Learned estimates of DFT results

When the (110) surface of FeInO3 [P-1] (from the bulk band edges) is calculated with ML-r2SCAN, the ionisation energy is 6.11 eV.

When the (40-1) face of Nb<sub>4</sub>MgO<sub>8</sub> [C2] (from the bulk band edges) is calculated with ML-r²SCAN+U, the ionisation energy is 4.42 eV.

We ran ML-HSE06 on the (10-12) surface of Co2O3 [P-3m1] (from the bulk band edges) and found that its ionisation energy is 7.42 eV.

When the (101) face of TiFeB<sub>2</sub>O<sub>6</sub> [P1] (from the bulk band edges) is calculated with ML-r²SCAN+U, the ionisation energy is 5.69 eV.